Surrogate-model predictions

Formula	Space group	System	Functional	Result
Y2O3	Ia-3	vanadium migration by the interstitial mechanism, bixbyite, charge +3	estimated HSE06	migration barrier 1.99 eV
GeO2	P42/mnm	Bi_int [+5], rutile	estimated r2SCAN	migration enthalpy 2.13 eV